# Surrogate-model predictions (not first-principles results)

We ran ML-DFT (r2SCAN) on Ga4C2TeS (I-4) and found that its ε∞ is 8.9.
When MgCaO2 (No. 119) is calculated with ML-DFT (r2SCAN), the formation energy per atom is -2.90 eV/atom.
When a H_i center in Cu2CdSiTe4 (No. 121) is calculated with an ML model of the study of a defect (r2SCAN+rVV10, against HSE06's band edges) (remark: further charges may be stable), the defect formation energy at mid-gap under the most favorable growth conditions is 1.60 eV.
When ZrW2(100) grown on ZnTe(100) is calculated with ML-r2SCAN+rVV10 (remark: this method failed a lab check), the work of separation (WoS) is 2.78 J/m^2.
We ran ML-r2SCAN with HSE06's shift on non-crystalline Si–B–Na–O (26.3 at.% Si, 5.8 at.% B, 4.4 at.% Na and 63.5 at.% O) (remark: a learned potential made the glass; this method failed a lab check) and found that its estimated optical band gap (Tauc) is 7.32 eV.
We ran ML-hybrid DFT (HSE06) on In3Bi2 (No. 137) and found that its estimated E_gap is 0.00 eV.
We ran ML-r2SCAN+rVV10 on SrCd(OH)2Cl2 (No. 156) and found that its effective mass of electrons is 0.42 m_e.
When iodine in platinum at 600 K is calculated with ML-DFT (r2SCAN), the ΔG_seg (bulk → GB) is -1.03 eV.
When InGaP2(101) surface (No. 122) (from the bulk band edges) is calculated with ML-r2SCAN+rVV10, the ionization energy is 5.06 eV.
We ran ML-HSE06 with spin–orbit coupling on the junction between AlP and Al0.5Ga0.5As0.75Sb0.25, pseudomorphic on AlAs(110) (remark: this method failed a lab check) and found that its valence band offset of the first layer with respect to the second layer is -1.10 eV.
When Bi3AsO7 (No. 20) (temperature: 300) is calculated with ML-DFT (r2SCAN), the isotopically pure average lattice thermal conductivity at 300 K (r2SCAN, BTE) is 1.46 W/m-K.
We ran an ML model of a dielectric-dependent hybrid with spin–orbit coupling on LaInO3/CaSnO3 on PrScO3(001) (remark: this method failed a lab check) and found that its valence band offset of the first layer with respect to the second layer is 0.95 eV.